Properties predicted by machine learning for real and hypothetical materials (not first-principles results):

1. LiAlSnSe4 (211) surface (space group I-4, #82): ML-r²SCAN surface energy σ 0.52 J/m2